| Compound | Space group | Method | Estimated Eg [eV] |
|---|---|---|---|
| barium vanadium fluoride (BaVF3) | C222_1, No. 20 | ML-HSE06 | 2.5 |
| magnesium beryllium oxide (MgBeO2) | P4/nmm, No. 129 | ML-DD-RSH-CAM with spin-orbit coupling | 8.9 |
| SrAsO4 | I4_1/a, No. 88 | ML-GW (G0W0@r2SCAN) | 5.3 |
| calcium mercury nitride (Ca2Hg2N) | R-3m, No. 166 | ML-HSE06 | 0.0 |